# Predictions of a model fitted to DFT (not simulated directly)

| crystal | theory | remark | predicted E$_g$ (Tauc) [eV] |
|---|---|---|---|
| melt-quenched amorphous germanium-silicon-tellurium-sulfur (19 at.% Ge, 29 at.% Si, 27 at.% Te and 25 at.% S) | ML-r²SCAN with HSE06's shift | a learned potential made the glass; this method failed a lab check | 1.14 |
| amorphous In47Zn40W13 oxide | ML-r²SCAN with HSE06's shift | a learned potential made the glass; this method failed a lab check | 2.88 |
| melt-quenched amorphous germanium-selenium-sulfur (10 at.% Ge, 69 at.% Se and 21 at.% S) | ML-r²SCAN with HSE06's shift | a learned potential made the glass; this method failed a lab check | 1.71 |
| amorphous Al63Y21Hf16 oxide | ML-r²SCAN with HSE06's shift | a learned potential made the glass; this method failed a lab check | 5.87 |